Crystal	Space group	Case	Method	Remark	Result
CsIrPbH₆	P3m1	at 300 K	ML-r2SCAN	-	κ-weighted median phonon speed 1.48 km/s
Zr₄RuRh₃	I4/mmm	-	ML-r2SCAN	-	imaginary dielectric function ε2(633 nm) 13.8
Al(111) on CaO(001) (rock salt structure)	-	-	ML-r2SCAN+rVV10	-	interface distance d_int 2.56 Å
Ag₂GeTe₂Se	Imm2	-	ML-r2SCAN	-	interband part of Im ε(ω) at a photon energy of 1.5 eV 6.12
Ca₃AlAs₃	Pnma	at 300 K	ML-r2SCAN	-	volumetric heat capacity at constant volume 1.58 MJ/(m³ K)
Rb2SCl4	I4/mmm	-	ML-r2SCAN+rVV10	-	estimated smallest direct band-gap energy Eg,dir 2.63 eV
Ti₆AlAs₂	P-62m	-	ML-r2SCAN	-	C44 85.6 GPa
Ba₃SbN	P6₃/mmc	-	ML-r2SCAN+rVV10	-	TD derived from the average phonon frequency 241 K
CaIF	P4/nmm	-	ML-r2SCAN	-	phonon free energy Fph(100 K) 26.1 meV/atom
Pr4O4Se3	Amm2	-	ML-r2SCAN	-	maximum longitudinal g coefficient 180 mV m/N
HfAuGe	P63/mmc	-	ML-r2SCAN	-	lightness in the CIE L*a*b* color space 77.1
SrGeTe₂	C2/c	-	ML-r2SCAN+rVV10	-	specific heat capacity at constant volume cV (T = 298 K) 0.234 J/(g K)
ZnTaS₄	Pmn2₁	-	ML-r2SCAN+rVV10	-	C44 8.8 GPa
V₄CuNi₂As₆O₂₄	Fddd	-	ML-r2SCAN+U shifted to the HSE06 gap	-	static index of refraction (electronic only) 1.94
MgTi3Nb6Al2	Fm-3m	-	ML-r2SCAN	-	phonon free energy Fph(600 K) -135 meV/atom
Sc₁₂Co₇B₁₆	P6/mmm	-	ML-r2SCAN	-	largest local moment 1.25 μ_B
Sn₃SbRh₂	I222	-	ML-r2SCAN	-	net magnetic moment μ 0.000 μB/atom
TlCl	Pm-3m	-	ML-r2SCAN+rVV10 and r2SCAN	-	Fröhlich α (holes) 3.9
Cs₄Bi₂CaCl₁₂	R-3m	-	ML-r2SCAN and r2SCAN+rVV10	-	optical birefringence 0.009
Mn₂ThF₈	I-4	-	ML-r2SCAN+U	-	shear sound velocity 2.25 km/s
TiS₂(0001)/ZnAl₂S₄(111) heterojunction	-	-	ML-r2SCAN+rVV10 with HSE06 band edges	-	conduction band offset Ec(TiS₂) − Ec(ZnAl₂S₄) -2.77 eV
Ba₃SrBr₄F₄	P4mm	-	ML-r2SCAN+rVV10	-	energy separation ΔE to the next valence band 0.000 eV
La₅Zr₁₀Sn₆Ru₃	Cm	-	ML-r2SCAN+rVV10	-	cohesive energy Ec 5.66 eV/atom
CoIrBe₂	Fm-3m	-	ML-r2SCAN	-	interband part of Im ε(ω) at a photon energy of 0.5 eV 54
Al₈Fe₈CoNi₈Ru₇	F-43m	-	ML-r2SCAN	-	lateral contraction ratio ν 0.297
TmCaO₄Cl	C2/m	I_O	ML-HSE06	further charges may be stable; 4f levels left out	(1+/0) defect level below the bottom of the conduction band 2.78 eV
Pd2Zn3In	P6/mmm	-	ML-r2SCAN	-	smallest intraband plasma frequency 6.31 eV
HfV₂TiO₆	R3	-	ML-r2SCAN+U	-	estimated direct band gap deformation potential ∂Eg,dir/∂ln V 1.01 eV
BaErAgS3	P3221	-	ML-r2SCAN+rVV10 and r2SCAN	-	k²_max (thickness-shear mode) 0.5 %
Cu₂InBSe₄	I-4	Ge_In	ML-DD-RSH-CAM	further charges may be stable	(1+/0) defect level below the bottom of the conduction band 0.71 eV
Y₂Ni₆Ga	C2/m	-	ML-r2SCAN	-	estimated electronic band gap Eg with SOC included 0.00 eV
Ba₈Pt₅	R-3m	-	ML-r2SCAN	-	rms electron group velocity at EF 3.86 ×10⁵ m/s